# Values estimated by a neural network for possibly hypothetical materials (not first-principles results)

intermetallic BaMnGaPd2 (I-4m2) / ML-r²SCAN / predicted energy band gap: 0.00 eV
CoFe4NbNiPt6 (P-1) / ML-r²SCAN / predicted energy band gap: 0.00 eV